# Values estimated by a neural network for real and hypothetical materials (not simulated directly)

1. monoclinic LuMnB2 (100) surface (Cm, No. 8): ML-r²SCAN E_ads(H) from r2SCAN -1.2 eV
2. rhombohedral Zr9Al3B8C3 (R3, No. 146): ML-r²SCAN bulk elastic modulus 182 GPa
3. monoclinic VZn56Cr3Si4 (P2_1, No. 4): ML-r²SCAN plasma energy 2.8 eV
4. monoclinic C14H13NO (010) surface (Pc, No. 7): ML-r²SCAN E_surf 0.1 J m⁻²
5. Ca3Mg5Ag (P-62m): ML-PBEsol with spin–orbit coupling ρ(300 K) 16 μΩ-cm
6. tetragonal Au2CaGa (P4/mmm, No. 123): ML-r²SCAN enthalpy of formation -0.6 eV atom⁻¹
7. hexagonal YIr6Bi4 (P-6m2, No. 187): ML-r²SCAN plasma energy 2.6 eV
8. a-Te-Al-Se (22 at.% Al and 15 at.% Se, balance Te): ML-r²SCAN (remark: a learned potential made the glass) dielectric constant κ (static) 21
9. W2B on InGaP2(001): ML-r2SCAN with HSE06 band edges (remark: this method failed a lab check) Schottky barrier height for electrons 0.8 eV
10. NaSbO3/LaAlxIn1−xO3 (x = 0.5) interface grown on KTaO3(001): an ML model of a dielectric-dependent hybrid with spin–orbit coupling (remark: this method failed a lab check) valence band offset Ev(first layer) − Ev(second layer) -0.5 eV
11. Ba2AlGeP (P21/m), B on Ge's site: ML-HSE (remark: further charges may be stable) E(-1/0) - E_VBM 0.4 eV
12. monoclinic ScBiMoTe7 (100) surface (C2/m, No. 12): ML-r2SCAN+D4 vacuum work function 5.1 eV
13. orthorhombic Pd2Pt5Sn (001) surface (Pbam, No. 55): ML-r²SCAN E_surf 1.6 J m⁻²
14. monoclinic Cu2HgIn2S5 (Cm, No. 8), N substitutional on S (NS): ML-HSE (remark: further charges may be stable) E(-1/0) - E_VBM 0.0 eV
15. rhombohedral Bi (R-3m, No. 166), dilute La impurity: ML-r2SCAN+rVV10 solution enthalpy referenced to the pure solute element -1.3 eV
16. hexagonal UPtSn (10-10) surface (P-62m, No. 189): ML-r²SCAN E_surf 1.2 J m⁻²
17. monoclinic MnPd4In3 (Cm, No. 8): ML-r²SCAN G-modulus 33 GPa
18. tetragonal Tb2LuSc3Se3S6 (P-4, No. 81): ML-HSE (remark: 4f levels left out) predicted band gap 2.2 eV
19. In6TeSe12 (R-3), Al on In's site: ML-r2SCAN with HSE06 band edges (remark: further charges may be stable) E(0/+1) - E_VBM 0.2 eV
20. amorphous SiO2/HfO2 with an oxide layer of 75% Sc and 25% Y: ML-r²SCAN (remark: a learned potential made the glass; this method failed a lab check; the HfO2 is largely crystalline) shift in threshold voltage -0.19 V
21. rhombohedral BaSr2Ta2O8 (10-14) surface (R-3m, No. 166), from the bulk band edges: ML-r²SCAN VBM depth below vacuum 6.6 eV
22. interface between Pb3Ir and amorphous HfO2: ML-r²SCAN (remark: a learned potential made the glass) work of separation W_sep without relaxation 0.2 J m⁻²
23. orthorhombic Zr2Ni3Pd5 (Ibam, No. 72): ML-r²SCAN predicted band gap 0.0 eV
24. cubic NaF(100) on tetragonal AgYTe2(001): ML-r2SCAN+rVV10 (remark: this method failed a lab check) ideal work of separation (W_sep) 0.4 J m⁻²